Crystal; Method; Remark; Work of separation [J/m2]
Pnma SrCaSi (001) grown on P63/mmc MoSe2 (0001); ML-r2SCAN+rVV10; this method failed a lab check; 0.63
R-3m RbLuS2 (0001) grown on I-42m Ag2BaGeS4 (001); ML-r2SCAN+rVV10; this method failed a lab check; 0.27
I4/mcm Ta2Ni (110) grown on F-43m InSb (110); ML-r2SCAN+rVV10; this method failed a lab check; 2.78
P-31m CaSb2O6 (10-12) grown on R3m BaTiO3 (11-20); ML-r2SCAN+rVV10; this method failed a lab check; 1.37
Pm-3m TmAu (110) grown on I-42m Cu2ZnGeS4 (001); ML-r2SCAN+rVV10; this method failed a lab check; 1.96
F-43m BN (110) grown on I222 Ag2BaSnS4 (100); ML-r2SCAN+rVV10; this method failed a lab check; 0.44
Fm-3m Ag(110) on P63/mmc K3Sb(0001); ML-r2SCAN+rVV10; this method failed a lab check; 0.76
P63/mmc Zr(0001) on Fd-3m MgRh2O4(100); ML-r2SCAN+rVV10; this method failed a lab check; 6.83
P21/m HfSe3(001) on P-3m1 CaI2(0001); ML-r2SCAN+rVV10; this method failed a lab check; 0.20
P4/nmm Ta2Se (001) grown on P-3m1 HfS2 (0001); ML-r2SCAN+rVV10; this method failed a lab check; 0.41
4H SiC(11-20) on Immm Rb2PtS2(001); ML-r2SCAN+rVV10; this method failed a lab check; 0.44
Pm-3n Nb3Ge (110) grown on P41212 TeO2 (101); ML-r2SCAN+rVV10; this method failed a lab check; 4.45